Surrogate-model predictions

RbLuS₂ (0001) on top of RbTbSe₂ (112̄0) by ML-estimated r2SCAN+rVV10 -> work of separation 0.35 J/m²
Co₂Al₉ (001) on top of HgI₂ (001) by ML-estimated r2SCAN+rVV10 (remark: this method failed a lab check: work of separation) -> work of separation 0.93 J/m²
P63/mmc BaNiO3(10-10) on Pnna SnWO4(010) by ML-estimated r2SCAN+rVV10 -> work of separation 1.49 J/m²
ScSe (100) on top of BaO (100) by ML-estimated r2SCAN+rVV10 (remark: this method failed a lab check: work of separation) -> work of separation 1.14 J/m²
PdCu₃ (100) on top of PbBrF (001) by ML-estimated r2SCAN+rVV10 (remark: this method failed a lab check: work of separation) -> work of separation 0.57 J/m²
VNi₃ (112) on top of As (0001) by ML-estimated r2SCAN+rVV10 -> work of separation 2.04 J/m²
LaZn₅ (101̄0) on top of CaCd₂P₂ (101̄1) by ML-estimated r2SCAN+rVV10 (remark: this method failed a lab check: work of separation) -> work of separation 1.38 J/m²
Pt₂B (0001) on top of Ru (101̄0) by ML-estimated r2SCAN+rVV10 -> work of separation 4.37 J/m²